Sc4ZrFe2 (R-3m) was studied in ML-DFT-r2SCAN, where its interband ε2 (1 eV) equals 33.1.